{"formula": "amorphous silicon aluminum lanthanum oxide (Al/(Si+Al+La) = 0.21, La/(Si+Al+La) = 0.06)", "xc": "ML-r²SCAN+rVV10", "remark": "a learned potential made the glass", "ρ [g/cm^3]": 2.6}
{"formula": "amorphous Ni47Ta47Bi6 oxide", "xc": "ML-r²SCAN+rVV10", "remark": "a learned potential made the glass", "ρ [g/cm^3]": 7.4}